Estimates from a network trained on simulations for known or invented materials.

ML-r²SCAN gives La$_6$YIn$_2$ intermetallic [Pm, #6] an interband ε2 (0.5 eV) of 89.